Estimates for ideal, clean interfaces

Within estimated r2SCAN+rVV10, iron platinum (001) (P4/mmm)/V2GaC(10-10) (P6_3/mmc) is found to have a work of separation W_sep of 3.11 J/m². AgMg(110) on SrO-ended SrTiO3(001) (cubic perovskite structure) was studied in estimated r2SCAN+rVV10 (remark: this method failed a lab check: a work of adhesion's change between two substrates), where its work of separation W_sep equals 0.79 J/m². Within estimated r2SCAN+rVV10, Pnnm FeAs2(101) on P213 ZrOS(100) is found to have a work of separation W_sep of 1.63 J/m². tantalum diantimonide (001) (C2/m)/rubidium hydride (110) (Fm-3m) was studied in estimated r2SCAN+rVV10 (remark: this method failed a lab check: work of separation), where its work of separation W_sep equals 0.92 J/m². Within estimated r2SCAN+rVV10, ytterbium(111) (Fm-3m)/titanium diantimonide (101) (I4/mcm) is found to have a work of separation W_sep of 1.84 J/m². Within estimated r2SCAN+rVV10, HoRh(111) (Pm-3m)/lanthanum oxychloride (001) (P4/nmm) (remark: this method failed a lab check: work of separation) is found to have a work of separation W_sep of 0.76 J/m². Within estimated r2SCAN+rVV10, YGe(010) (Cmcm)/Sc5Si3(10-10) (P6_3/mcm) is found to have a work of separation W_sep of 2.18 J/m². zirconium(10-11) (P6_3/mmc)/Pt2Ge(11-21) (P-62m) was studied in estimated r2SCAN+rVV10, where its work of separation W_sep equals 4.5 J/m². R-3m NiCl2(0001) on R-3m La2GeI2(0001) was studied in estimated r2SCAN+rVV10, where its work of separation W_sep equals 0.19 J/m². tantalum(100) (Im-3m)/BaZrN2(001) (P4/nmm) was studied in estimated r2SCAN+rVV10 (remark: this method failed a lab check: work of separation), where its work of separation W_sep equals 1.5 J/m². Y3TaO7(010) (C222_1)/rubidium trisulfide (010) (Cmc2_1) was studied in estimated r2SCAN+rVV10, where its work of separation W_sep equals 1.02 J/m². Within estimated r2SCAN+rVV10, YCo5(10-10) (P6/mmm)/V3Ge(110) (Pm-3n) is found to have a work of separation W_sep of 5.19 J/m². tellurium dioxide (110) (P4_12_12)/gallium selenide (0001) (P-6m2) was studied in estimated r2SCAN+rVV10, where its work of separation W_sep equals 0.24 J/m². Within estimated r2SCAN+rVV10, P42/nmc Nb4O5(100) on P213 OsSi(110) (remark: this method failed a lab check: work of separation) is found to have a work of separation W_sep of 4.4 J/m². P4/mmm TaRu(101) on Pa-3 PdSb2(110) was studied in estimated r2SCAN+rVV10, where its work of separation W_sep equals 2.82 J/m². aluminum diboride (0001) (P6/mmm)/Sm2O2Te(103) (I4/mmm) was studied in estimated r2SCAN+rVV10 (remark: this method failed a lab check: work of separation), where its work of separation W_sep equals 1.17 J/m².